# Approximate values from a learned model for materials that may not exist (not first-principles results)

ML-r²SCAN with hybrid band edges gives amorphous ZrO2 on monolayer WS2 (remark: a learned potential made the glass; this method failed a lab check) an E_c(ZrO2) - E_c(WS2) of 1.4 eV. ML-r²SCAN+rVV10 gives amorphous Si70Co30 oxynitride with 11% N (remark: a learned potential made the glass) a mass density (ρ) of 2.9 g/cm³.